Estimated by a model fitted to DFT

When Ta (100) on top of SnSe2 (0001) is calculated with surrogate r2SCAN+rVV10 (remark: this method failed a lab check: work of separation), the ideal work of separation (W_sep) is 3.87 J/m².
We ran surrogate r2SCAN+rVV10 on Be (10-11) on top of NaBr (110) (remark: this method failed a lab check: work of separation) and found that its ideal work of separation (W_sep) is 0.38 J/m².
When Ta2O5 (100) on top of Ag2SO4 (001) is calculated with surrogate r2SCAN+rVV10, the ideal work of separation (W_sep) is 1.26 J/m².
We ran surrogate r2SCAN+rVV10 on Mg (10-10) on top of Sr2ZnN2 (110) (remark: this method failed a lab check: work of separation) and found that its ideal work of separation (W_sep) is 1.14 J/m².
When NiS (11-20) on top of Hf (0001) is calculated with surrogate r2SCAN+rVV10, the ideal work of separation (W_sep) is 3.94 J/m².
We ran surrogate r2SCAN+rVV10 on NbRh3 (100) on top of Dy (10-10) and found that its ideal work of separation (W_sep) is 4.16 J/m².
When ZnSnAs2 (100) on top of AgAlS2 (101) is calculated with surrogate r2SCAN+rVV10, the ideal work of separation (W_sep) is 0.7 J/m².
We ran surrogate r2SCAN+rVV10 on Rh (100) on top of KLaTe2 (11-20) (remark: this method failed a lab check: work of separation) and found that its ideal work of separation (W_sep) is 1.96 J/m².
When HgIn (10-14) on top of ZrSi2 (001) is calculated with surrogate r2SCAN+rVV10, the ideal work of separation (W_sep) is 1.41 J/m².
We ran surrogate r2SCAN+rVV10 on YCo5 (0001) on top of HfSe2 (0001) (remark: this method failed a lab check: work of separation) and found that its ideal work of separation (W_sep) is 1.41 J/m².
When Pm-3m YbHg(111) on Fm-3m ScS(100) is calculated with surrogate r2SCAN+rVV10, the ideal work of separation (W_sep) is 1.08 J/m².
We ran surrogate r2SCAN+rVV10 on Pb (110) on top of cubic CuI (100) (remark: this method failed a lab check: work of separation) and found that its ideal work of separation (W_sep) is 0.49 J/m².